# Output of a DFT surrogate for possibly hypothetical materials (not simulated directly)

With ML-HSE06 + spin-orbit coupling, we obtain for GaAs/GaAsP (P content 37.5%), (001) orientation, at the in-plane lattice constant of AlAs$_{0.75}$P$_{0.25}$ (remark: this method failed a lab check) a valence band lineup (GaAs measured from GaAs$_{0.625}$P$_{0.375}$) of 0.2 eV. With ML-HSE06 + spin-orbit coupling, we obtain for InGaP (In content 50%)/AlGaAs (Al content 75%), (110) orientation, at the in-plane lattice constant of AlAs$_{0.875}$Sb$_{0.125}$ (remark: this method failed a lab check) a valence band lineup (In$_{0.5}$Ga$_{0.5}$P measured from Al$_{0.75}$Ga$_{0.25}$As) of 0.0 eV. Calculations on Hg$_{0.25}$Zn$_{0.75}$S$_{0.0625}$Te$_{0.9375}$/InAlAs (In content 43.75%), (001) orientation, at the in-plane lattice constant of GaSb with ML-HSE06 + spin-orbit coupling (remark: this method failed a lab check) yield a valence band lineup (Hg$_{0.25}$Zn$_{0.75}$S$_{0.0625}$Te$_{0.9375}$ measured from In$_{0.4375}$Al$_{0.5625}$As) of 0.2 eV. With ML-HSE06 + spin-orbit coupling, we obtain for In$_{0.8125}$Al$_{0.0625}$Ga$_{0.125}$Sb/InAlSb (In content 87.5%), (001) orientation, at the in-plane lattice constant of InSb (remark: this method failed a lab check) a valence band lineup (In$_{0.8125}$Al$_{0.0625}$Ga$_{0.125}$Sb measured from In$_{0.875}$Al$_{0.125}$Sb) of 0.1 eV. Calculations on GaAs/In$_{0.5625}$Ga$_{0.4375}$As$_{0.9375}$Sb$_{0.0625}$, (001) orientation, at the in-plane lattice constant of InP with ML-HSE06 + spin-orbit coupling (remark: this method failed a lab check) yield a valence band lineup (GaAs measured from In$_{0.5625}$Ga$_{0.4375}$As$_{0.9375}$Sb$_{0.0625}$) of 0.1 eV. Calculations on InGaSb (In content 50%)/In$_{0.0625}$Al$_{0.9375}$As$_{0.125}$Sb$_{0.875}$, (110) orientation, at the in-plane lattice constant of ZnTe with ML-HSE06 + spin-orbit coupling (remark: this method failed a lab check) yield a valence band lineup (In$_{0.5}$Ga$_{0.5}$Sb measured from In$_{0.0625}$Al$_{0.9375}$As$_{0.125}$Sb$_{0.875}$) of 0.6 eV. Calculations on Cd0.5Mg0.5Se/Hg0.6875Cd0.3125S on GaAs(110) with ML-HSE06 + spin-orbit coupling (remark: this method failed a lab check) yield a valence band lineup (Cd$_{0.5}$Mg$_{0.5}$Se measured from Hg$_{0.6875}$Cd$_{0.3125}$S) of -0.3 eV. With ML-HSE06 + spin-orbit coupling, we obtain for Zn$_{0.4375}$Mg$_{0.5625}$S$_{0.6875}$Te$_{0.3125}$/AlP, (110) orientation, at the in-plane lattice constant of In$_{0.6875}$Al$_{0.3125}$P (remark: this method failed a lab check) a valence band lineup (Zn$_{0.4375}$Mg$_{0.5625}$S$_{0.6875}$Te$_{0.3125}$ measured from AlP) of -0.2 eV. With ML-HSE06 + spin-orbit coupling, we obtain for InAsP (P content 81.25%)/In$_{0.3125}$Al$_{0.1875}$Ga$_{0.5}$As$_{0.4375}$P$_{0.5625}$, (001) orientation, at the in-plane lattice constant of GaP$_{0.25}$Sb$_{0.75}$ (remark: this method failed a lab check) a valence band lineup (InAs$_{0.1875}$P$_{0.8125}$ measured from In$_{0.3125}$Al$_{0.1875}$Ga$_{0.5}$As$_{0.4375}$P$_{0.5625}$) of -0.2 eV. With ML-HSE06 + spin-orbit coupling, we obtain for InGaAs (In content 6.25%)/In$_{0.625}$Al$_{0.25}$Ga$_{0.125}$P, (001) orientation, at the in-plane lattice constant of GaAs (remark: this method failed a lab check) a valence band lineup (In$_{0.0625}$Ga$_{0.9375}$As measured from In$_{0.625}$Al$_{0.25}$Ga$_{0.125}$P) of 0.6 eV. With ML-HSE06 + spin-orbit coupling, we obtain for Al$_{0.125}$Ga$_{0.875}$As$_{0.5625}$P$_{0.4375}$/Hg$_{0.0625}$Zn$_{0.9375}$Se$_{0.875}$Te$_{0.125}$, (001) orientation, at the in-plane lattice constant of InP (remark: this method failed a lab check) a valence band lineup (Al$_{0.125}$Ga$_{0.875}$As$_{0.5625}$P$_{0.4375}$ measured from Hg$_{0.0625}$Zn$_{0.9375}$Se$_{0.875}$Te$_{0.125}$) of 0.5 eV. Calculations on Zn0.1875Cd0.8125Se/In0.875Ga0.125As0.6875P0.3125 on InP(001) with ML-HSE06 + spin-orbit coupling (remark: this method failed a lab check) yield a valence band lineup (Zn$_{0.1875}$Cd$_{0.8125}$Se measured from In$_{0.875}$Ga$_{0.125}$As$_{0.6875}$P$_{0.3125}$) of -0.7 eV. Calculations on In$_{0.5625}$Ga$_{0.4375}$As$_{0.875}$P$_{0.125}$/InGaP (In content 62.5%), (001) orientation, at the in-plane lattice constant of Al$_{0.9375}$Ga$_{0.0625}$As with ML-HSE06 + spin-orbit coupling (remark: this method failed a lab check) yield a valence band lineup (In$_{0.5625}$Ga$_{0.4375}$As$_{0.875}$P$_{0.125}$ measured from In$_{0.625}$Ga$_{0.375}$P) of 0.6 eV. With ML-HSE06 + spin-orbit coupling, we obtain for InGaAs (In content 31.25%)/In$_{0.3125}$Ga$_{0.6875}$As$_{0.75}$P$_{0.25}$, (001) orientation, at the in-plane lattice constant of GaAs (remark: this method failed a lab check) a valence band lineup (In$_{0.3125}$Ga$_{0.6875}$As measured from In$_{0.3125}$Ga$_{0.6875}$As$_{0.75}$P$_{0.25}$) of 0.1 eV. With ML-HSE06 + spin-orbit coupling, we obtain for In0.1875Al0.8125As/InAs0.9375Sb0.0625 on InAs(001) (remark: this method failed a lab check) a valence band lineup (In$_{0.1875}$Al$_{0.8125}$As measured from InAs$_{0.9375}$Sb$_{0.0625}$) of -0.2 eV. With ML-HSE06 + spin-orbit coupling, we obtain for ZnSe/AlAs, (001) orientation, at the in-plane lattice constant of ZnSe (remark: this method failed a lab check) a valence band lineup (ZnSe measured from AlAs) of -0.5 eV. Calculations on AlAs/In$_{0.8125}$Al$_{0.0625}$Ga$_{0.125}$As, (001) orientation, at the in-plane lattice constant of AlAs with ML-HSE06 + spin-orbit coupling (remark: this method failed a lab check) yield a valence band lineup (AlAs measured from In$_{0.8125}$Al$_{0.0625}$Ga$_{0.125}$As) of -0.8 eV. Calculations on InAs0.1875P0.8125/In0.4375Al0.1875Ga0.375As0.5Sb0.5 on InP(001) with ML-HSE06 + spin-orbit coupling (remark: this method failed a lab check) yield a valence band lineup (InAs$_{0.1875}$P$_{0.8125}$ measured from In$_{0.4375}$Al$_{0.1875}$Ga$_{0.375}$As$_{0.5}$Sb$_{0.5}$) of -0.8 eV. Calculations on CdSe/CdSTe (Te content 62.5%), (001) orientation, at the in-plane lattice constant of GaSb with ML-HSE06 + spin-orbit coupling (remark: this method failed a lab check) yield a valence band lineup (CdSe measured from CdS$_{0.375}$Te$_{0.625}$) of -0.6 eV. With ML-HSE06 + spin-orbit coupling, we obtain for InP/In$_{0.0625}$Al$_{0.6875}$Ga$_{0.25}$Sb, (001) orientation, at the in-plane lattice constant of In$_{0.6875}$Ga$_{0.3125}$P (remark: this method failed a lab check) a valence band lineup (InP measured from In$_{0.0625}$Al$_{0.6875}$Ga$_{0.25}$Sb) of -1.1 eV. Calculations on In$_{0.9375}$Ga$_{0.0625}$As$_{0.9375}$Sb$_{0.0625}$/In$_{0.25}$Al$_{0.375}$Ga$_{0.375}$As$_{0.25}$Sb$_{0.75}$, (001) orientation, at the in-plane lattice constant of GaSb with ML-HSE06 + spin-orbit coupling (remark: this method failed a lab check) yield a valence band lineup (In$_{0.9375}$Ga$_{0.0625}$As$_{0.9375}$Sb$_{0.0625}$ measured from In$_{0.25}$Al$_{0.375}$Ga$_{0.375}$As$_{0.25}$Sb$_{0.75}$) of -0.3 eV. With ML-HSE06 + spin-orbit coupling, we obtain for ZnSTe (Te content 50%)/GaAs, (001) orientation, at the in-plane lattice constant of GaAs (remark: this method failed a lab check) a valence band lineup (ZnS$_{0.5}$Te$_{0.5}$ measured from GaAs) of -0.4 eV. With ML-HSE06 + spin-orbit coupling, we obtain for AlGaN (Al content 56.25%)/InGaN (In content 37.5%), (0001) orientation, at the in-plane lattice constant of Al$_{0.0625}$Ga$_{0.9375}$N (remark: this method failed a lab check) a valence band lineup (Al$_{0.5625}$Ga$_{0.4375}$N measured from In$_{0.375}$Ga$_{0.625}$N) of -0.8 eV. Calculations on ZnTe/Zn$_{0.5}$Mg$_{0.5}$S$_{0.25}$Te$_{0.75}$, (001) orientation, at the in-plane lattice constant of GaSb with ML-HSE06 + spin-orbit coupling (remark: this method failed a lab check) yield a valence band lineup (ZnTe measured from Zn$_{0.5}$Mg$_{0.5}$S$_{0.25}$Te$_{0.75}$) of 0.5 eV.